Machine-learning estimates for possibly hypothetical materials (not first-principles results):

At the ML-HSE06 level, SrAcGaO4 [#107] shows a high-frequency polarizability α_∞ of 11.5 Å³ per formula unit.
At the ML-r²SCAN and HSE06 level, Ba2MgIrO6 [Fm-3m] shows a high-frequency polarizability α_∞ of 18.5 Å³ per formula unit.